Surrogate-model predictions for known or invented materials (not calculations):

[ML-r2SCAN+rVV10] RbBa2NaSbAs in P63/mmc, (10-10) surface: VBM depth below vacuum = 2.50 eV
[ML-r2SCAN] TaNbSi2N6 in C2/c, (10-1) surface: VBM depth below vacuum = 6.01 eV
[ML-r2SCAN] Gd2Cu2O2TeSe in P4mm, (001) surface: VBM depth below vacuum = 4.96 eV
[ML-r2SCAN] DyFeSnO5 in Pnma, (010) surface (remark: 4f levels left out): VBM depth below vacuum = 6.18 eV